Machine-learning estimates, not calculations

We ran surrogate r²SCAN+rVV10 on a RbLaO2(10-14) [R-3m]/KF(100) [Fm-3m] junction and found that its work of interfacial separation is 0.74 J m-2.